Estimates for ideal, clean interfaces

| Compound | Theory | Remark | Result |
|---|---|---|---|
| R-3m KLaO2(10-14) on F-43m GaP(100) | ML-predicted r2SCAN+rVV10 | - | work of separation (WoS) 1.3 J/m² |
| hexagonal La(0001) covered by cubic TiIr3(100) | ML-predicted r2SCAN+rVV10 | - | work of separation (WoS) 4.2 J/m² |
| tetragonal Ba2CaWO6(110) covered by tetragonal Fe2B(001) | ML-predicted r2SCAN+rVV10 | this method failed a lab check: work of separation | work of separation (WoS) 1.4 J/m² |
| orthorhombic KO(010) covered by W(110) [Im-3m] | ML-predicted r2SCAN+rVV10 | this method failed a lab check: work of separation | work of separation (WoS) 0.5 J/m² |
| cubic LaH2(111) covered by cubic ErAs(100) | ML-predicted r2SCAN+rVV10 | - | work of separation (WoS) 1.3 J/m² |
| Sn(100)/CaWO4(112) | ML-predicted r2SCAN+rVV10 | this method failed a lab check: a work of adhesion's change between two substrates | interfacial cleavage energy 0.5 J/m² |
| cubic TbHg(100) covered by hexagonal ZrB2(11-20) | ML-predicted r2SCAN+rVV10 | - | work of separation (WoS) 3.3 J/m² |
| orthorhombic CaAg(001) covered by cubic SrTl(100) | ML-predicted r2SCAN+rVV10 | - | work of separation (WoS) 1.6 J/m² |
| tetragonal CuGaTe2(110) covered by tetragonal CdSnAs2(110) | ML-predicted r2SCAN+rVV10 | - | work of separation (WoS) 1.1 J/m² |
| Pm-3m MgAg(110) on Fd-3m Si(111) | ML-predicted r2SCAN+rVV10 | this method failed a lab check: work of separation | work of separation (WoS) 2.4 J/m² |
| cubic GaAs(110) covered by trigonal Ag2F(01-11) | ML-predicted r2SCAN+rVV10 | this method failed a lab check: work of separation | work of separation (WoS) 1 J/m² |
| Pnma IrSi(101) on Fm-3m Rh(100) | ML-predicted r2SCAN+rVV10 | - | work of separation (WoS) 4.6 J/m² |
| P4/nmm ThOS(001) on I-4 ZnIn2Se4(001) | ML-predicted r2SCAN+rVV10 | - | work of separation (WoS) 0.9 J/m² |
| orthorhombic YAlO3(100) covered by tetragonal CuGaS2(110) | ML-predicted r2SCAN+rVV10 | - | work of separation (WoS) 1.4 J/m² |
| P-31c Ti6O(0001) on Pnma YF3(010) | ML-predicted r2SCAN+rVV10 | this method failed a lab check: work of separation | work of separation (WoS) 1 J/m² |
| P-3m1 BaMg2Sb2(10-11) on I41/amd LuVO4(100) | ML-predicted r2SCAN+rVV10 | - | work of separation (WoS) 0.6 J/m² |